At the ML-HSE06+D3 level, Ba3CuSn3Te8Rh in #1 shows an estimated Eg^dir of 1.0 eV.

At the ML-hybrid DFT (HSE06) level, ScHfTaO6 in P321 shows an estimated Eg^dir of 5.6 eV.

At the ML-hybrid DFT (HSE06) level, Na5Co2F12 in #12 shows an estimated Eg^dir of 3.0 eV.

At the ML-DFT (r2SCAN) level, Rb3TlSi5O12(OH)2 in #9 shows an estimated Eg^dir of 3.5 eV.

At the ML-hybrid DFT (HSE06) level, LiInSiO4 olivine shows an estimated Eg^dir of 5.2 eV.

According to ML-hybrid DFT (HSE06), Sc2HfS5 in Pnma has an estimated Eg^dir of 2.0 eV.

At the ML-hybrid DFT (HSE06) level, SrNd2O4 in Pnma (remark: 4f levels left out) shows an estimated Eg^dir of 4.8 eV.

At the ML-r2SCAN+rVV10 level, ordered Ga0.25Al0.75Sb0.75As0.25 in #31 shows an estimated Eg^dir of 1.1 eV.